Rough figures, taken from calculations and perturbed at random.

The approximate hybrid DFT (HSE06) data give the segregation energy relative to bulk silicon for substitutional Mg on Ge or Si sites at the Si/Si0.75Ge0.25(001) heterointerface (sheet concentration of 1.66×10¹⁴ atoms/cm²) (remark: the alloy is an ordered stand-in) as about -0.29 eV.
The predicted migration barrier in the (0 0 1) plane for migration of the Co interstitial in bulk 2H-molybdenum disulphide (q=+1, unpaired electrons: 2), using approximate DFT (r2SCAN), is 0.81 eV.
The approximate r²SCAN+rVV10 with HSE06 band edges value of the ΔEv (BeAl2O4 relative to Pb2O3) for the olivine-type BeAl2O4 (100)/monoclinic Pb2O3 (10-1) interface is about -0.17 eV.
For vacancy-mediated Mo diffusion on the Pt sublattice in fcc platinum, the formation energy ΔEf per vacancy expected from approximate DFT (r2SCAN) is about 0.80 eV.
Here the migration barrier in the (0 0 1) plane for migration of the B interstitial in tetragonal tin monoxide (q=+1) (remark: r2SCAN's barrier changed by +0.57 eV from the smaller supercell to the larger, so it may not be converged in the cell's size) is given by approximate DFT (r2SCAN) as about 1.07 eV.
If you need the charge-state transition level (-/2-) referenced to the VBM for the C–C complex (C_N–C_N) in alpha-gallium nitride, approximate hybrid DFT (HSE06) gives about 1.43 eV.
